Neural-network predictions.

Formula & Theory & Remark & Result \\
\hline
GaSb0.8125As0.1875/AlSb0.625As0.375 heterojunction on InP(001) & ML-HSE06 + spin-orbit coupling & this method failed a lab check & conduction band step from GaAs0.1875Sb0.8125 to AlAs0.375Sb0.625 0.14 eV \\
non-crystalline Si16.1La12.8Mg10.7Ti1.7O45.2N13.5 & ML-r2SCAN & a learned potential made the glass & formation energy per atom -2.75 eV per atom \\